Approximate values: calculated results with some random noise added.

Density functional theory with approximate r²SCAN+rVV10 with HSE06 band edges puts the conduction band discontinuity ΔEc (positive if higher in BeS) for the cubic BeS(110)/cubic TlBr(110) interface at about 1.83 eV.
The approximate r²SCAN+rVV10 with HSE06 band edges value of the conduction band discontinuity ΔEc (positive if higher in Sb2Te3) for the rhombohedral Sb2Te3(0001)/rhombohedral GeSb2Te4(0001) interface is about -0.68 eV.
The approximate r²SCAN+rVV10 with HSE06 band edges value of the conduction band discontinuity ΔEc (positive if higher in BiAlO3) for the rhombohedral BiAlO3(11-20)/cubic GaSb(110) interface is 0.3 eV.
Note on F-43m ZnS(100) on R-3 La4Ti3O12(10-14): conduction band discontinuity ΔEc (positive if higher in ZnS) with approximate r²SCAN+rVV10 with HSE06 band edges is about 0.33 eV.
For the tetragonal Pb2ZrTiO6(110) [perovskite (100)]/trigonal Te(10-10) interface, approximate r²SCAN+rVV10 with HSE06 band edges gives the conduction band discontinuity ΔEc (positive if higher in Pb2ZrTiO6) as about 1.43 eV.
The approximate r²SCAN+rVV10 with HSE06 band edges conduction band discontinuity ΔEc (positive if higher in InBr) for Cmcm InBr(110) on P42/nmc ZrO2(100) is -1.3 eV.
For the rhombohedral MgPdF6(01-12)/orthorhombic PtF4(010) interface, we find the approximate r²SCAN+rVV10 with HSE06 band edges conduction band discontinuity ΔEc (positive if higher in MgPdF6) to be -0.83 eV.
In this work, the conduction band discontinuity ΔEc (positive if higher in HfO2) for the tetragonal HfO2(100)/α-Li3N(10-10) interface at the approximate r²SCAN+rVV10 with HSE06 band edges level is about 1.92 eV.
Method: approximate r²SCAN+rVV10 with HSE06 band edges; property: conduction band discontinuity ΔEc (positive if higher in C); structure: the cubic C(111)/monoclinic PrNbO4(010) interface (remark: 4f levels left out); value: about 3.05 eV.
For reference, the approximate r²SCAN+rVV10 with HSE06 band edges conduction band discontinuity ΔEc (positive if higher in BaHI) for the tetragonal BaHI(001)/tetragonal Cu2HgGeS4(001) interface is 1.5 eV.
In approximate r²SCAN+rVV10 with HSE06 band edges, the conduction band discontinuity ΔEc (positive if higher in BN) associated with the cubic BN(110)/monoclinic Cu2GeS3(010) interface is 2.3 eV.
The approximate r²SCAN+rVV10 with HSE06 band edges result for the conduction band discontinuity ΔEc (positive if higher in BaZrO3) of the cubic BaZrO3(110)/monoclinic AlWO4(20-1) interface is 2.0 eV.
For reference, the approximate r²SCAN+rVV10 with HSE06 band edges conduction band discontinuity ΔEc (positive if higher in BaMg2Sb2) for the trigonal BaMg2Sb2(0001)/apatite Ca5P3O12F(0001) interface is about -2.27 eV.
